These calculated values have been blurred a little, so none is exact.

For TlBiTe$_2$(0001) [R$\bar{3}$m] covered by Ga$_2$Te$_5$(100) [I4/m], approximate r2SCAN+rVV10 with HSE06 band edges gives the E$_c$(Ga$_2$Te$_5$) - E$_c$(TlBiTe$_2$) as about -0.03 eV.
Based on approximate r2SCAN+rVV10 with HSE06 band edges, the E$_c$(TiO$_2$) - E$_c$(Cs$_2$HgO$_2$) for Cs$_2$HgO$_2$(110) [I4/mmm] covered by TiO$_2$(112) [I4$_1$/amd] is estimated at about -2.4 eV.
Here the E$_c$(K$_2$MgH$_4$) - E$_c$(SnF$_4$) for SnF$_4$(001) [I4/mmm] covered by K$_2$MgH$_4$(001) [I4/mmm] is given by approximate r2SCAN+rVV10 with HSE06 band edges as 4.28 eV.
Going by approximate r2SCAN+rVV10 with HSE06 band edges, the E$_c$(MoS$_2$) - E$_c$(Sr$_2$NI) for Sr$_2$NI(0001) [R$\bar{3}$m] covered by MoS$_2$(0001) [P6$_3$/mmc] should be about -0.86 eV.
The E$_c$(GaSb) - E$_c$(SrBi$_2$O$_4$) obtained with approximate r2SCAN+rVV10 with HSE06 band edges for F-43m GaSb(110) on C2/m SrBi2O4(100) is -0.48 eV.
Using approximate r2SCAN+rVV10 with HSE06 band edges, we find that the E$_c$(HfSiO$_4$) - E$_c$(MgH$_2$) for MgH$_2$(110) [P4$_2$/mnm] covered by HfSiO$_4$(100) [I4$_1$/amd] is 0.7 eV.
Within the approximate r2SCAN+rVV10 with HSE06 band edges approximation, the E$_c$(CdSe) - E$_c$(Ba$_4$Sb$_2$O) for Ba$_4$Sb$_2$O(101) [I4/mmm] covered by CdSe(11$\bar{2}$0) [P6$_3$mc] takes the value about -0.86 eV.
Question: For BaO$_2$H$_2$(10$\bar{1}$) [P2$_1$/c] covered by CdTe(111)B [F$\bar{4}$3m], what is the E$_c$(CdTe) - E$_c$(BaO$_2$H$_2$) in approximate r2SCAN+rVV10 with HSE06 band edges? Answer: -3.0 eV.
We consider La$_2$O$_3$(110) [Ia$\bar{3}$] covered by SrS$_2$(100) [I4/mcm], for which the approximate r2SCAN+rVV10 with HSE06 band edges E$_c$(SrS$_2$) - E$_c$(La$_2$O$_3$) is about -0.15 eV.
For Dy$_2$O$_2$Te(103) [I4/mmm] covered by NbFeSb(110) [F$\bar{4}$3m] (remark: 4f levels left out), the E$_c$(NbFeSb) - E$_c$(Dy$_2$O$_2$Te) at the approximate r2SCAN+rVV10 with HSE06 band edges level of theory is 0.2 eV.
Result for BaF$_2$(110) [Fm$\bar{3}$m] covered by IrAs$_3$(110) [Im$\bar{3}$], approximate r2SCAN+rVV10 with HSE06 band edges level, E$_c$(IrAs$_3$) - E$_c$(BaF$_2$): -2.42 eV.
Note that the approximate r2SCAN+rVV10 with HSE06 band edges E$_c$(RuP$_2$) - E$_c$(RbI) for RbI(110) [Fm$\bar{3}$m] covered by RuP$_2$(010) [Pnnm] is -2.20 eV.
With approximate r2SCAN+rVV10 with HSE06 band edges, the E$_c$(MgTe$_2$O$_5$) - E$_c$(Ba$_2$ZrO$_4$) for Pbcn MgTe2O5(110) on I4/mmm Ba2ZrO4(110) is about -0.19 eV.
For P41212 SiO2(100) on Fm-3m SnF3(110), the approximate r2SCAN+rVV10 with HSE06 band edges E$_c$(SiO$_2$) - E$_c$(SnF$_3$) is about 1.8 eV.
For reference, the approximate r2SCAN+rVV10 with HSE06 band edges E$_c$(BaCu$_2$O$_2$) - E$_c$(Tb$_2$O$_2$Te) for Tb$_2$O$_2$Te(101) [I4/mmm] covered by BaCu$_2$O$_2$(112) [I4$_1$/amd] (remark: 4f levels left out) is about 0.11 eV.
As for Pmc21 AlInN2(100) [wurtzite (11-20)] on I-42d CuBSe2(101), the E$_c$(AlInN$_2$) - E$_c$(CuBSe$_2$) with approximate r2SCAN+rVV10 with HSE06 band edges comes out at -0.78 eV.
Evaluating the E$_c$(MgTe) - E$_c$(HfO$_2$) for P63mc MgTe(11-20) on Fm-3m HfO2(110) with approximate r2SCAN+rVV10 with HSE06 band edges gives about 0.97 eV.
At the approximate r2SCAN+rVV10 with HSE06 band edges level, the E$_c$(CdZnTe$_2$) - E$_c$(HgCdTe$_2$) for HgCdTe$_2$(001) [P$\bar{4}$m2] [zincblende (100)] covered by CdZnTe$_2$(100) [P$\bar{4}$m2] [zincblende (110)] is 1.23 eV.
